UAl (Pm-3m) | ML-r2SCAN+rVV10 | shear modulus: 45.6 GPa